Surrogate-model predictions

Calculations on the B_C-Mg_Si pair in 4H-SiC with ML-HSE06 yield a binding energy associated with B_C(0) + Mg_Si(0) → B_C–Mg_Si(0) of 1.4 eV. With surrogate HSE06, we obtain for substitutional Nb on the Ga site directly beside an interstitial Mn atom in InGaZnO4 in P2/m (an ordered alloy) a binding energy (positive if they attract) (Nb_Ga(+2) + Mn_i(+2) → Nb_Ga–Mn_i(+4)) of -1.25 eV. With ML-predicted HSE06, we obtain for an empty S lattice site in the first coordination shell of Ga substituting for S in zinc-blende ZnS in F-43m a stabilization energy of the pair in Ga_S(0) + v_S(+2) → Ga_S–v_S(+2) of 0.53 eV. With ML-estimated HSE06, we obtain for a complex of substitutional Se on the O site and an interstitial Li atom at nearest-neighbour separation in monoclinic ZrO2 in P21/c a binding energy (positive if they attract) (Se_O(+2) + Li_i(+1) → Se_O–Li_i(+3)) of -0.05 eV. Calculations on the 1NN complex of one Y atom in place of a host Hf atom with an interstitial O atom in polar orthorhombic HfO2 with estimated HSE06 yield a binding energy evaluated at the conduction band's bottom of 0.12 eV. Calculations on a complex of B at a Si site and a Be_Hf substitution in HfSiO4 in I41/amd with ML-HSE06 yield a binding energy (positive if they attract) (Fermi level at the conduction band's bottom) of -0.7 eV. Calculations on the nearest-neighbour configuration of Hf substituting for Si and Ag at a site normally held by Si in silicon with ML-estimated HSE06 yield a charge-neutral pair binding energy of 0.7 eV. With surrogate HSE06, we obtain for Ti occupying one Ga site adjacent to one Na atom in place of a host Ga atom in alpha-GaN a binding energy associated with Na_Ga(-2) + Ti_Ga(+1) → Na_Ga–Ti_Ga(-1) of 1.24 eV. With ML-predicted HSE06, we obtain for the Hf_B substitutional defect immediately neighbouring a single Zr atom replacing B in bulk hexagonal BN a binding energy of the pair in charge state -2 of 0.94 eV. With surrogate HSE06, we obtain for Be at a site normally held by In as a nearest neighbour of the Hf_In substitutional defect in bixbyite In2O3 a neutral-state association energy of 1.99 eV. With estimated HSE06, we obtain for a nearest-neighbor pair of interstitial chromium and yttrium at a zinc site in wurtzite ZnO in P63mc a binding energy (positive if they attract) (Y_Zn(+1) + Cr_i(+1) → Y_Zn–Cr_i(+2)) of -0.43 eV. Calculations on one C atom in place of a host Si atom next to interstitial C in α-quartz SiO2 with surrogate HSE06 yield a charge-conserving binding energy for C_Si(0) + C_i(+2) → C_Si–C_i(+2) of 2.91 eV. Calculations on a complex of Ge in place of one Ga atom and an extra, interstitial K atom in β-Ga2O3 with ML-predicted HSE06 yield a binding energy (positive if they attract) (Ge_Ga(+1) + K_i(+1) + 2 e⁻ → Ge_Ga–K_i(0)) of -0.17 eV. With surrogate HSE06, we obtain for one Te atom in an interstitial position immediately neighbouring the Ni-on-Zn substitution in zinc-blende ZnTe a binding energy with pair and constituents neutral of 0.43 eV. Calculations on the Pd_Ge-Te_Ge complex in diamond-cubic Ge with ML-HSE06 yield a complex binding energy, Pd_Ge(0) + Te_Ge(+2) → Pd_Ge–Te_Ge(+2) of 0.64 eV. With ML-predicted HSE06, we obtain for the B_Mo-Sn_Mo pair in 2H-MoS2 in P63/mmc a binding energy (positive if they attract) (between neutral defects) of 0.6 eV.